These calculated values have been blurred a little, so none is exact

Within approximate DFT-HSE06, the Al-W pair ($\mathrm{Al_{Zr}}$–$\mathrm{W_{Hf}}$) in ordered Hf$_{0.5}$Zr$_{0.5}$O$_{2}$ (space group No. 7) (modeled as an ordered alloy) is found to have a trap level E$_{t}$ − E$_{v}$ (0/-1) of 3.68 eV.